ML estimates for possibly hypothetical materials

ZnO (000-1) contacted by AuZn was studied in ML-r²SCAN, where its interfacial energy σ equals 0.77 J m-2.

Within ML-r²SCAN, MnMg₅S₆ (space group C2/m) (remark: without LO-TO splitting) is found to have an ω_max(Γ) of 346 cm^-1.